Machine-learning estimates, not calculations

| Formula | Space group | Case | Functional | Remark | Result |
|---|---|---|---|---|---|
| hafnium zirconate | Pc, no. 7 | (Re_Hf + V_Zr) complex, an ordered alloy | estimated hybrid DFT (HSE06) | shallow levels aren't counted | transition level ε(2-/3-) measured down from the CBM 2.06 eV |
| aluminium nitride | - | (As_N + As_N) complex | ML-estimated hybrid DFT (HSE06) | - | binding energy for As_N⁺ + As_N⁺ -> (As_N-As_N)²⁺ (positive if bound) 1.31 eV |
| indium gallium zinc oxide | P2/m, no. 10 | (As_In + Ti_In) complex, an ordered alloy | ML-estimated hybrid DFT (HSE06) | - | binding energy for As_In²⁺ + Ti_In⁺ -> (As_In-Ti_In)³⁺ (positive if bound) -0.39 eV |
| alpha-aluminum(III) oxide | - | (Sn_Al + V_Al) complex | ML-predicted hybrid DFT (HSE06) | shallow levels aren't counted | transition level ε(2-/4-) measured from the VBM 6.94 eV |
| 4H-carborundum | P63mc, no. 186 | (Au_C + Na_i) complex | ML-predicted hybrid DFT (HSE06) | shallow levels aren't counted | transition level ε(-/2-) measured from the VBM 2.49 eV |
| monoclinic hafnium(IV) oxide | - | (Sn_Hf + K_i) complex | estimated hybrid DFT (HSE06) | - | binding energy for Sn_Hf²⁻ + K_i⁺ -> (Sn_Hf-K_i)⁻ (positive if bound) 0.8 eV |
| gallium mononitride | - | (Ag_Ga + Zn_Ga) complex | estimated hybrid DFT (HSE06) | - | binding energy for neutral pair from neutral constituents (positive if bound) 0.54 eV |
| monoclinic ZrO2 | P21/c | Al on Zr's site next to Fe on Zr's site | ML-hybrid DFT (HSE06) | - | binding energy for n-type limit, EF = Ec (positive if bound) -0.13 eV |
| α-quartz silicon(IV) oxide | P3221, no. 154 | bromine hopping between interstitial positions, q=+1 | estimated DFT (r2SCAN) | - | migration barrier 0.56 eV |